formula  space group  theory  result
tetragonal Au₂NiSb (gold nickel antimonide)  I4/mmm  ML-r2SCAN  predicted band gap including spin-orbit coupling 0.00 eV
monoclinic PtAs₂S₆  C2  ML-r2SCAN+rVV10  hole density-of-states effective mass 2.47 m₀